Output of a DFT surrogate (not simulated directly).

an ML model of a dielectric-dependent hybrid+SOC run on BaSn₀.₂₅Ti₀.₇₅O₃/SrSnO₃ interface on a (001) PbSnO₃ substrate (remark: this method failed a lab check) finished: valence band lineup (first layer measured from the second layer) = 0.6 eV
an ML model of a dielectric-dependent hybrid+SOC run on Sr₀.₅Pb₀.₅Zr₀.₂₅Sn₀.₇₅O₃/PbZrO₃ interface on a (001) KTaO₃ substrate (remark: this method failed a lab check) finished: valence band lineup (first layer measured from the second layer) = -0.2 eV
an ML model of a dielectric-dependent hybrid+SOC run on NaTaO₃/BaTiO₃ interface on a (001) LSAT substrate (remark: this method failed a lab check) finished: valence band lineup (first layer measured from the second layer) = -0.8 eV
an ML model of a dielectric-dependent hybrid+SOC run on Sr0.5Pb0.5TiO3/KTa0.5Sb0.5O3 on Ba0.5Pb0.5Hf0.75Sn0.25O3(001) (remark: this method failed a lab check) finished: valence band lineup (first layer measured from the second layer) = 1.1 eV
an ML model of a dielectric-dependent hybrid+SOC run on KNbO₃/KTa₀.₅Sb₀.₅O₃ interface on a (001) LSAT substrate (remark: this method failed a lab check) finished: valence band lineup (first layer measured from the second layer) = 0.7 eV
an ML model of a dielectric-dependent hybrid+SOC run on PbHf₀.₂₅Ti₀.₇₅O₃/BiAl₀.₅Y₀.₅O₃ interface on a (001) PbSn₀.₇₅Ti₀.₂₅O₃ substrate (remark: this method failed a lab check) finished: valence band lineup (first layer measured from the second layer) = 0.4 eV
an ML model of a dielectric-dependent hybrid+SOC run on β-Ga₂O₃/β-Al₁.₂₅In₀.₅Ga₀.₂₅O₃ interface on a (010) β-In₀.₂₅Ga₁.₇₅O₃ substrate (remark: this method failed a lab check) finished: valence band lineup (first layer measured from the second layer) = 0.2 eV
an ML model of a dielectric-dependent hybrid+SOC run on β-(In₀.₂₅Ga₀.₇₅)₂O₃/β-AlIn₀.₅Ga₀.₅O₃ interface on a (010) β-In₀.₂₅Ga₁.₇₅O₃ substrate (remark: this method failed a lab check) finished: valence band lineup (first layer measured from the second layer) = 0.1 eV
an ML model of a dielectric-dependent hybrid+SOC run on β-Al1.25Ga0.75O3/β-Al1.5Ga0.5O3 on β-Al0.75Ga1.25O3(010) (remark: this method failed a lab check) finished: valence band lineup (first layer measured from the second layer) = 0.1 eV
an ML model of a dielectric-dependent hybrid+SOC run on BaTiO₃/La₀.₅Bi₀.₅ScO₃ interface on a (001) LaScO₃ substrate (remark: this method failed a lab check) finished: valence band lineup (first layer measured from the second layer) = -0.5 eV
an ML model of a dielectric-dependent hybrid+SOC run on Ba₀.₅Sr₀.₅Zr₀.₂₅Ge₀.₇₅O₃/NaSbO₃ interface on a (001) SrTiO₃ substrate (remark: this method failed a lab check) finished: valence band lineup (first layer measured from the second layer) = 0.8 eV
an ML model of a dielectric-dependent hybrid+SOC run on Ba₀.₅Pb₀.₅Hf₀.₂₅Ti₀.₇₅O₃/CaZrO₃ interface on a (001) SrTiO₃ substrate (remark: this method failed a lab check) finished: valence band lineup (first layer measured from the second layer) = 1.2 eV
an ML model of a dielectric-dependent hybrid+SOC run on BiGaO₃/SrZrO₃ interface on a (001) PrScO₃ substrate (remark: this method failed a lab check) finished: valence band lineup (first layer measured from the second layer) = 1.3 eV
an ML model of a dielectric-dependent hybrid+SOC run on SrSn₀.₇₅Ti₀.₂₅O₃/CaZrO₃ interface on a (001) CaHfO₃ substrate (remark: this method failed a lab check) finished: valence band lineup (first layer measured from the second layer) = 0.0 eV
an ML model of a dielectric-dependent hybrid+SOC run on β-(In₀.₁₂₅Ga₀.₈₇₅)₂O₃/β-(Al₀.₇₅Ga₀.₂₅)₂O₃ interface on a (001) β-Ga₂O₃ substrate (remark: this method failed a lab check) finished: valence band lineup (first layer measured from the second layer) = 0.3 eV
an ML model of a dielectric-dependent hybrid+SOC run on β-Ga₂O₃/β-(Al₀.₇₅In₀.₂₅)₂O₃ interface on a (010) β-AlGaO₃ substrate (remark: this method failed a lab check) finished: valence band lineup (first layer measured from the second layer) = 0.2 eV